Within ML-r2SCAN meta-GGA, orthorhombic V₄MgO₈ (Pba2) is found to have a shear modulus G of 61 GPa. tetragonal Rh₉Sn₁₂ZnSc₂Sr₆ (P4̄m2) was studied in ML-r2SCAN meta-GGA, where its predicted band gap equals 0.00 eV. The neutral oxygen vacancy in triclinic C₁₀H₁₇N₃O₅ (P1̄) (under oxygen-rich conditions) was studied in ML-r2SCAN+rVV10, where its formation enthalpy equals 2.68 eV. Within ML-r2SCAN meta-GGA, tetragonal Ga₂Ir₂YLaC₂ (P4mm) is found to have a predicted band gap of 0.00 eV. hexagonal MoSn₃N₃ (P6₃/mmc) was studied in ML-r2SCAN meta-GGA, where its formation energy per atom equals -0.01 eV per atom. amorphous SiO₂/HfO₂ with a mixed-oxide dipole layer (75% Na, 25% Sr) was studied in ML-r2SCAN meta-GGA (remark: a learned potential made the glass; this method failed a lab check; the HfO2 is largely crystalline), where its threshold voltage shift ΔVth equals -1.528 V. Within ML-r2SCAN meta-GGA, the monoclinic Au₄Ag₃Zn₈Ca (101) surface (C2/m) is found to have a γ_surf of 0.93 J/m². tetragonal Zr₃C₂Se₂ (I4/mmm) was studied in ML-r2SCAN+D4, where its formation energy per atom equals -1.21 eV per atom. rhombohedral MoVCr₂O₆ (R3) was studied in ML-r2SCAN+U and HSE06, where its static dielectric constant equals 12.8. TiGe₂ in contact with c-BN (001) was studied in ML-r2SCAN meta-GGA, where its energy per unit interface area equals 2.89 J/m². Within ML-r2SCAN+rVV10, LaAgP₂Cl₆ (2L) (remark: this method failed a lab check) is found to have a work of adhesion (Wad) of 0.219 J/m². the cubic ZnCuMg (110) surface (F4̄3m) was studied in ML-RPBE, where its RPBE-calculated sulfur adsorption energy ΔE_S* equals -1.61 eV. trigonal HgLa₆Ge₂S₁₄ (P3) was studied in ML-r2SCAN meta-GGA, where its effective mass of a hole (m*h) equals 1.92 m_e. Within ML-r2SCAN meta-GGA, hexagonal Ti₂Hf₃B₈Sb (P6̄m2) is found to have a predicted band gap of 0.00 eV. a crystalline Cr₃Cu/a-ZrO₂ gate stack, with 4.5 O/nm² at the interface was studied in ML-r2SCAN meta-GGA (remark: a learned potential made the glass), where its unrelaxed work of adhesion equals 2.77 J/m². TiN (001) on top of La-terminated La₂SiO₅ (010) (X1 oxyorthosilicate structure) was studied in ML-r2SCAN+rVV10 with HSE06 band edges, where its electron Schottky barrier equals 1.43 eV. Ca4Sn3O10 (C2/c) was studied in ML-r2SCAN meta-GGA, where its formation energy per atom equals -2.55 eV per atom. the tetragonal TaCs₃P₈ (112) surface (I4/mcm) was studied in ML-r2SCAN+rVV10, where its γ_surf equals 0.23 J/m². the InP/GaAsSb (Sb fraction 0.4375) heterojunction on a (001) In₀.₃₇₅Ga₀.₆₂₅As substrate was studied in ML-HSE06+SOC (remark: this method failed a lab check), where its conduction-band offset (GaAs₀.₅₆₂₅Sb₀.₄₃₇₅ minus InP) equals 0.17 eV. Within ML-r2SCAN+rVV10, the V (100)/1L WSSe (S side down) contact is found to have a rigid work of separation of 3.45 J/m². Within ML-r2SCAN+rVV10, CuSb₂F₁₂ (2L) (remark: this method failed a lab check) is found to have a work of adhesion (Wad) of 0.287 J/m². Within ML-r2SCAN meta-GGA, Pt7Te4 (Imm2) is found to have a shear modulus G of 40.7 GPa. Within an ML model of a dielectric-dependent hybrid+SOC, PbTiO3/La0.5Bi0.5GaO3 on BaTiO3(001) (remark: this method failed a lab check) is found to have a conduction-band offset (La₀.₅Bi₀.₅GaO₃ minus PbTiO₃) of 1.23 eV. tetragonal Fe₃MnHf₄ (P4/mmm) was studied in ML-r2SCAN meta-GGA, where its unscreened plasma frequency equals 3.55 eV.